Formula & Functional & Remark & Barrier height Φ$_{Bn}$ [eV] \\
\hline
ZrC(100)–monolayer MoSSe (S side down) interface & ML-r2SCAN+rVV10 with HSE06 band edges & this method failed a lab check & 0.13 \\